{"formula": "beta-W", "case": "dilute Pt solute", "xc": "ML-r²SCAN", "heat of solution ΔH_sol from the pure element [eV]": -0.06}
{"formula": "fcc Al", "case": "dilute Mn solute", "xc": "ML-r²SCAN", "heat of solution ΔH_sol from the pure element [eV]": -0.61}
{"formula": "Ta", "sg": "Im-3m", "case": "dilute V solute", "xc": "ML-r²SCAN", "heat of solution ΔH_sol from the pure element [eV]": 0.31}
{"formula": "Pt", "sg": "Fm-3m", "case": "dilute Zr solute", "xc": "ML-r²SCAN", "heat of solution ΔH_sol from the pure element [eV]": -4.37}